La4Zn4Te5S5 (Cmc2_1) was studied in ML-r2SCAN (remark: without LO-TO splitting), where its top optical phonon equals 326 cm⁻¹.
hexagonal MoTe2(0001) on top of hexagonal CrSb(10-10) was studied in ML-r2SCAN+rVV10 (remark: this method failed a lab check), where its work of separation equals 0.36 J/m².
Al2O3–Ga2O3–In2O3 glass (90 mol% Al2O3, 6 mol% Ga2O3, 4 mol% In2O3) was studied in ML-r2SCAN+rVV10 (remark: a learned potential made the glass), where its Young's modulus equals 159 GPa.
Within ML-r2SCAN, Y4AsAu3Si4 (P6_3/mmc) is found to have a bulk modulus of 101 GPa.
The V_Se defect in SnIrSe (P2_1) was studied in ML-DD-RSH-CAM (remark: further charges may be stable), where its transition level above valence band (0/-1) equals 0.69 eV.
Within ML-r2SCAN+rVV10, P4/mmm TiAl(101) on Pm-3n Ta3Ge(111) (remark: this method failed a lab check) is found to have a work of separation of 3.64 J/m².
Y24Zn6Co3Pt5 (P-1) was studied in ML-r2SCAN, where its predicted band gap equals 0.00 eV.
Pa2C9P (Pmmm) was studied in ML-r2SCAN, where its shear modulus equals 92 GPa.